Machine-learning estimates for real and hypothetical materials

Q: What does ML-r²SCAN+rVV10 give for URbPN₃O₁₃ (space group I4/m) (temp. 300 K)?
A: The phonon thermal conductivity of the isotopically pure crystal is 0.92 W m-1 K-1.

Task: estimate the ML-r²SCAN+U and HSE06 result for V₂Al₄Be₃Ta₄O₂₄ (space group Cm).
Answer: static ε_r 17.2

Task: estimate the ML-r²SCAN result for Ca₅CoSiZn (space group Ima2).
Answer: bulk modulus B_0 32.2 GPa

Task: estimate the ML-HSE06 result for amorphous Si52La31Ta11Al6 oxide (remark: a learned potential made the glass).
Answer: predicted bandgap energy with band tails included 5.57 eV

Task: estimate the ML-r²SCAN result for non-crystalline Ge₂₀Sb₁₁Se₂₁Te₄₈ (remark: a learned potential made the glass).
Answer: static relative permittivity 23.5

Q: What does ML-r²SCAN give for Al2Ag10PdAu9 (space group Pmm2)?
A: The unscreened plasma frequency is 6.31 eV.

Q: What does ML-r²SCAN give for the (101̄0) surface of hexacelsian (Al₂BaSi₂O₈) (space group P3̄) (from the bulk band edges)?
A: The ionization energy is 8.00 eV.

Task: estimate the ML-r²SCAN+rVV10 result for double-layer Lu₂CCl₂ (remark: this method failed a lab check).
Answer: separation work 0.236 J/m2

Q: What does ML-r²SCAN give for LaCrAs3 (space group R-3)?
A: The bulk modulus B_0 is 71 GPa.

Task: estimate the ML-r²SCAN+rVV10 with HSE06 band edges result for a film of potassium hexachloropalladate(IV) (100) on hexagonal magnesium sulfide (101̄0), coincidence cell 3.
Answer: valence band offset (K₂PdCl₆ relative to MgS) -0.83 eV

Q: What does ML-r²SCAN+U and HSE06 give for MnAsO₃ (space group Pnma)?
A: The electronic contribution to the dielectric constant is 4.12.

Q: What does ML-r²SCAN give for the (0001) surface of PdNiAs (space group P6₃/mmc)?
A: The work function φ is 4.65 eV.

Q: What does ML-HSE06 give for P on Se's site in GaSe (space group P63/mmc) (remark: further charges may be stable)?
A: The (+1/0) level relative to the valence band maximum is 0.01 eV.

Q: What does ML-r²SCAN give for InPdMgTb (space group F4̄3m)?
A: The shear elastic modulus is 27.5 GPa.

Q: What does ML-r²SCAN give for SrCaRb₂F₆ (space group Fm3̄m)?
A: The effective mass of a hole (m*_h) is 5.2 m_e.

Task: estimate the ML-r²SCAN result for Mo₂La₃K₃O₁₂ (space group P1̄) (temp. 300 K).
Answer: phonon thermal conductivity of the isotopically pure crystal 1.52 W m-1 K-1

Q: What does ML-r²SCAN give for K2Sn3O7 (space group P3112) (remark: without LO-TO splitting)?
A: The maximum zone-center phonon frequency (no LO-TO splitting) is 736 cm⁻¹.

Task: estimate the ML-DD-r²SCANH with spin-orbit coupling result for K6BaCa2Mg3F18 (space group P4/mbm).
Answer: predicted bandgap energy 11.26 eV

Q: What does ML-r²SCAN give for a-SiO₂/a-HfO₂ (oxide layer: 75% Be + 25% Yb) (remark: a learned potential made the glass; this method failed a lab check; the HfO2 is largely crystalline)?
A: The V_t shift is -0.011 V.

Task: estimate the ML-r²SCAN result for ZnPtSrSi₂ (space group I4̄m2).
Answer: formation energy -0.66 eV atom⁻¹

Q: What does ML-r²SCAN with HSE06 band edges give for cobalt substituting for gallium in Ga₈Sb₉As₂P (space group Pm3̄) (remark: further charges may be stable)?
A: The acceptor ionization energy (0/−1) is 0.15 eV.

Task: estimate the ML-r²SCAN result for rhodium germanide deposited on AlGaAs₂(110).
Answer: γ_int 0.88 J/m2

Q: What does ML-r²SCAN+rVV10 with HSE06 band edges give for single-layer tungsten disulfide supported on zirconium(0001) (remark: this method failed a lab check)?
A: The n-type Schottky barrier is 0.76 eV.

Q: What does ML-r²SCAN give for Zr₄BN₃ (space group R3̄m)?
A: The formation energy is -1.63 eV atom⁻¹.

Task: estimate the ML-r²SCAN result for the (0001) surface of Y₂RbGe₂Te₂ (space group P3̄m1).
Answer: surface energy 0.34 J/m2

Task: estimate the ML-r²SCAN result for K₁₀BP₃Au₂ (space group Ama2).
Answer: electron band mass 0.51 m_e

Task: estimate the ML-r²SCAN result for Cu₆Pr₂Ba₄O₁₃ (space group Pmmm) (remark: without LO-TO splitting).
Answer: maximum zone-center phonon frequency (no LO-TO splitting) 611 cm⁻¹

Q: What does ML-r²SCAN and PBEsol+U give for Co₂Mn₂KCsTe₄ (space group I4₁/a)?
A: The electronic contribution to the dielectric constant is 9.0.

Task: estimate the ML-vdW-DF3-opt2 result for SnRh₂Ba (space group P6₃/mmc).
Answer: predicted bandgap energy 0.00 eV

Task: estimate the ML-r²SCAN+rVV10 result for Tl₂SrSe₂O₆ (space group C2/m).
Answer: effective mass of a hole (m*_h) 1.40 m_e

Q: What does ML-HSE06 give for strontium substituting for silver in Ag₂Ge₄O₉ (space group C2/m) (remark: further charges may be stable)?
A: The (+1/0) level relative to the valence band maximum is 2.43 eV.

Task: estimate the ML-r²SCAN with HSE06's shift result for amorphous Hf58Ti23Zr19 oxide (remark: a learned potential made the glass; this method failed a lab check).
Answer: predicted E_Tauc 4.35 eV